Estimates for ideal, clean interfaces

compound	theory	remark	result
Ti (10-10) (P6₃/mmc)/CaS (100) (Fm-3m)	ML-predicted r2SCAN+rVV10	this method failed a lab check: work of separation	work per unit area to separate the interface into two free surfaces 1.37 J m-2
PdS₂ (001) (Pbca)/Cu₂ZnSnS₄ (001) (I-4)	ML-predicted r2SCAN+rVV10	-	work per unit area to separate the interface into two free surfaces 0.55 J m-2
NbP (103) (I4₁md)/TaRu (111) (P4/mmm)	ML-predicted r2SCAN+rVV10	-	work per unit area to separate the interface into two free surfaces 3.86 J m-2
YNi₂ (100) (Fd-3m)/Nb₅Se₄ (110) (I4/m)	ML-predicted r2SCAN+rVV10	-	work per unit area to separate the interface into two free surfaces 2.01 J m-2
Ag (110) (Fm-3m)/SnO₂ (100) (P4₂/mnm)	ML-predicted r2SCAN+rVV10	this method failed a lab check: work of separation	work per unit area to separate the interface into two free surfaces 1.05 J m-2
Fm-3m Cs2PtCl6(110) on Pnma ScAlO3(100)	ML-predicted r2SCAN+rVV10	-	work per unit area to separate the interface into two free surfaces 0.45 J m-2
interface between W (110) and PdCoO₂ (01−11)	ML-predicted r2SCAN+rVV10	this method has passed no lab check, and failed one on pairs that react	reversible work per unit area to separate the interface into two free surfaces 3.7 J m-2
Co₂Si (100) (Pnma)/Pd (100) (Fm-3m)	ML-predicted r2SCAN+rVV10	-	work per unit area to separate the interface into two free surfaces 4.27 J m-2